Estimates, from a fitted model

Columns: ML-estimated refractive index; ML-estimated thermal conductivity κ [W/(cm K)]; ML-estimated bulk modulus K [GPa]
F3RbSr | 1.4 0.024 42.7
K2Zn2W3O12 | 1.8 0.016 41.2
Rb4I3Br | 1.6 0.016 12.0
Ba0.6Sr2.4B6O11F2 | 1.6 0.023 88
InMo4S8 | 3.3 0.048 94
LiPrCuWO6 | 2.2 0.023 122
Mg0.08Zn0.92O | 1.9 0.15 138
Rb0.95K0.05PPtO5 | 1.9 0.033 75